Calculated results with some random noise added

zinc-blende aluminium arsenide, interstitial Zr (Zr(i)) diffusion, 1+ charge state, unpaired electrons: 3 by approximate DFT-HSE06 (remark: If the spin changes on the way, to 1 unpaired electrons, the barrier in r2SCAN could be as low as 1.82 eV) → migration barrier (in all three dimensions) 2.04 eV
ferroelectric orthorhombic hafnium dioxide, Ti–Sr defect pair (Ti(Hf)–Sr(Hf)) by approximate DFT-HSE06 (remark: the host may rearrange around Sr_Hf–Ti_Hf(+2); the host may rearrange around Sr_Hf–Ti_Hf(+1)) → transition level above valence band (+2/+1) 0.55 eV
monoclinic ZrO2 (space group P21/c), C on O's site next to Ge on Zr's site by approximate DFT-HSE06 (remark: some electrons of C_O–Ge_Zr(-4) may be the host's own) → transition level above valence band (-2/-4) 4.76 eV
c-elemental silicon, As–vacancy pair (V(Si)–As(Si)) by approximate DFT-HSE06 → binding energy (positive if they attract) (between neutral defects) 2.01 eV
α-quartz silicon dioxide, Na–C defect pair (Na(i)–C(Si)) by approximate DFT-HSE06 (remark: the host may rearrange around C_Si–Na_i(-1); the host may rearrange around C_Si–Na_i(-2); some electrons of C_Si–Na_i(-2) may be the host's own; C_Si–Na_i can rearrange into a lower defect) → transition level below conduction band (-1/-2) 0.31 eV
bixbyite indium sesquioxide, diffusion of In-site Mg via In vacancies, 4- charge state by approximate DFT-r2SCAN (remark: The guest and the vacancy have formal charges of one sign, so they may repel, and be kept together only by the definition) → migration barrier (in all three dimensions) 2 eV
InGaZnO4 (indium gallium zinc oxide) (space group P2/m, monoclinic), W–Sn defect pair (W(In)–Sn(In)), an ordered alloy by approximate DFT-HSE06 → binding energy (positive if they attract) (Sn_In(+1) + W_In(+1) → Sn_In–W_In(+2)) -0.4 eV
TiO2 (space group I41/amd), K migration by the interstitial mechanism, anatase, charge +1 by approximate DFT-r2SCAN → migration barrier (in all three dimensions) 0.91 eV
rhombohedral LaAlO3 (space group R-3c), Mg on Al's site next to Mg on Al's site by approximate DFT-HSE06 (remark: the host may rearrange around Mg_Al–Mg_Al(+2)) → binding energy (positive if they attract) (Mg_Al(+1) + Mg_Al(+1) → Mg_Al–Mg_Al(+2)) 0.53 eV
hafnon (hafnium orthosilicate), La–La defect pair (La(Hf)–La(Hf)) by approximate DFT-HSE06 → binding energy (positive if they attract) (between neutral defects) -0.45 eV
zinc-blende indium(III) phosphide, interstitial Li (Li(i)) diffusion, 1+ charge state by approximate DFT-HSE06 → migration barrier (in all three dimensions) 0.5 eV
HfZrO4 (space group Pc), Al on Zr's site next to a vacancy of O, an ordered alloy by approximate DFT-HSE06 → binding energy (positive if they attract) (Al_Zr(-1) + v_O(+2) → Al_Zr–v_O(+1)) 1.26 eV